Estimates for ideal, clean interfaces

When Pnma Ni2Si(101) on Fm-3m SrCl2(111) is calculated with ML-r²SCAN+rVV10 (remark: this method failed a lab check: work of separation), the work per unit area to separate the interface into two free surfaces is 0.6 J/m^2.
We ran ML-r²SCAN+rVV10 on the MoC(10$\bar{1}$0)/Gd$_{2}$BiO$_{2}$(103) interface and found that its work per unit area to separate the interface into two free surfaces is 1.9 J/m^2.
When Au(111) on NbN(110) (rock salt structure) is calculated with ML-r²SCAN+rVV10 (remark: this method has passed no lab check, and failed one on pairs that react), the reversible work per unit area to separate the interface into two free surfaces is 2.7 J/m^2.
When Cmcm ZrSi(010) on Fm-3m Cs2PtCl6(100) is calculated with ML-r²SCAN+rVV10 (remark: this method failed a lab check: work of separation), the work per unit area to separate the interface into two free surfaces is 0.2 J/m^2.
We ran ML-r²SCAN+rVV10 on the NdTe(100)/LaSb(100) interface and found that its work per unit area to separate the interface into two free surfaces is 1.4 J/m^2.
We ran ML-r²SCAN+rVV10 on the β-Co(100)/Th(111) interface and found that its work per unit area to separate the interface into two free surfaces is 4.1 J/m^2.
We ran ML-r²SCAN+rVV10 on the Zr$_{5}$Te$_{4}$(100)/BeTe(110) interface (remark: this method failed a lab check: work of separation) and found that its work per unit area to separate the interface into two free surfaces is 0.7 J/m^2.
When the HfB$_{2}$(0001)/PbTe(111) interface is calculated with ML-r²SCAN+rVV10 (remark: this method failed a lab check: work of separation), the work per unit area to separate the interface into two free surfaces is 2.6 J/m^2.
We ran ML-r²SCAN+rVV10 on I41md NbAs(103) on Fm-3m Ir2P(110) and found that its work per unit area to separate the interface into two free surfaces is 2.5 J/m^2.
We ran ML-r²SCAN+rVV10 on the Ti$_{5}$Al$_{2}$C$_{3}$(0001)/Pd$_{7}$Se$_{4}$(010) interface and found that its work per unit area to separate the interface into two free surfaces is 4.5 J/m^2.
When I41/amd Mg2NF(001) on Pm-3m CsPbBr3(100) is calculated with ML-r²SCAN+rVV10, the work per unit area to separate the interface into two free surfaces is 0.7 J/m^2.
We ran ML-r²SCAN+rVV10 on Ti(0001) on top of N-terminated Ta$_{2}$N($\bar{1}$2$\bar{1}$1) (ε-Fe2N structure) (remark: this method has passed no lab check, and failed one on pairs that react) and found that its reversible work per unit area to separate the interface into two free surfaces is 4.7 J/m^2.